Output of a DFT surrogate for real and hypothetical materials (not simulated directly).

crystal, symmetry, case, functional, remark, result
Sc4CuAg, F-43m, -, ML-DFT (r2SCAN), -, modulus of elasticity in shear 28.7 GPa
calcium silicide (Ca5Si4), #12, -, ML-DFT (r2SCAN), -, modulus of elasticity in shear 35.3 GPa
NaSr7HoGe8O25, #166, -, ML-DFT (r2SCAN), -, "isotropic average of the lattice thermal conductivity tensor at room temperature without isotopic disorder (phonon Boltzmann equation, r2SCAN meta-GGA) 2.96 W m⁻¹ K⁻¹"
Y2In3GeO9, #9, "O vacancy migration, ion charge: -2, path: the easiest", ML-HSE06 on a learned potential's paths, -, diffusion barrier 0.83 eV
NaC7Bi3, #175, -, ML-r2SCAN+rVV10, -, bulk modulus 71 GPa
non-crystalline (SiO2)0.718(Na2O)0.154(Nb2O5)0.083(B2O3)0.045, -, -, ML-r2SCAN with HSE06's shift, a learned potential made the glass; this method failed a lab check, predicted Tauc bandgap E_g 4.80 eV
SrS, Fm-3m, P on S's site, ML-r2SCAN+rVV10 with HSE06 band edges, further charges may be stable, (+/0) defect level above the top of the valence band 0.63 eV
TlGaSe2, I-4m2, at 300 K, ML-r2SCAN+rVV10, -, lattice contribution to thermal conductivity in the isotopically pure limit 0.90 W m⁻¹ K⁻¹
Au, Fm-3m, dilute Ca solute, ML-DFT (r2SCAN), -, enthalpy of dissolution of the solute from its elemental form -2.10 eV
Tm2MnV2CrAsO11, #15, -, ML-hybrid DFT (HSE06), 4f levels left out, predicted VBM–CBM gap 2.47 eV
YCuOSe, #129, H_i, ML-r2SCAN with HSE06 band edges, further charges may be stable, (0/−) defect level above the top of the valence band 1.17 eV
PaCu10B2N4(101) surface, #141, -, ML-r2SCAN+rVV10, -, WF 4.51 eV
a-Fe61Mo15Ga7B17 (at.%), -, -, ML-DFT (r2SCAN), a learned potential made the glass, density 7.91 g/cm3
crystalline NbTaN2 on amorphous ZrO2, -, -, ML-DFT (r2SCAN), a learned potential made the glass; this method failed a lab check, effective workfunction Φ_eff 3.89 eV
amorphous Ge23Sb20Te57, -, -, ML-r2SCAN+D3, a learned potential made the glass, energy of formation (E_form) 0.02 eV/atom
La6Ti5O6, P-1, -, ML-DFT (r2SCAN), -, enthalpy of formation -2.11 eV/atom